Ra3SiO5 [P63mc] by ML-DD-r2SCANH -> predicted band gap 4.86 eV
C9H6O4 [P4_12_12] by ML-DD-RSH-CAM with spin-orbit coupling -> predicted band gap 5.89 eV